Estimates, from a fitted model

# ML-estimated thermal conductivity [W/(m K)]; ML-estimated enthalpy of formation [eV/atom]; ML-estimated average atomic volume [Å³]
SnBaSbCl₃F₈ | 0.9 -2.5 19.93
GdFe4As12 | 3.3 -0.38 16.81
RbSc5Te8 | 1.4 -1.4 30.9
Ni₄Mg₃Li₂Ge₄ | 29 -0.39 14.86
O₁.₁₂Ir₀.₉₅₀₆W₀.₀₂₉₄Sb₀.₉ | 7.7 -1.0 14.81
CuSbTe2 | 3.5 -0.13 27.3
PtPdP | 13 -0.54 14.45
Be₀.₃₂SeZn₀.₆₈ | 5.5 -0.9 20.7
BiLiSb₄Te₆Se₂ | 0.59 -0.30 29.9
BiMgSr | 1.9 -0.72 31.1
LiSiSe2 | 2.9 -0.9 21.6
Sr2PtO3 | 3.7 -2.3 15.16
Cu₂CsSe₂ | 2.9 -0.64 24.3
Ga₂Li₂Sb₂O₇ | 2.1 -2.0 14.15
Ni3Ti2S6 | 1.9 -1.0 15.74
Zr₂HoF₁₁ | 2.3 -4.1 14.14
EuBa4Cl11 | 1.0 -2.8 29.3
BiSnSrSe₃F (P4/nmm, No. 129) | 0.61 -1.4 26.0
NiY₂Br₈ | 0.9 -1.7 30.2
DySbS | 13 -1.6 23.6
Pb₀.₆₆Sn₀.₃₄S | 0.66 -0.51 25.5
Cu₃NbS₃.₉₄Te₀.₀₆ | 3.7 -0.71 20.5
Cs7Sb4I19 | 0.29 -1.0 46.4
Na₆Hf₃Te₃Mo₂O₂₂ | 1.1 -2.3 14.14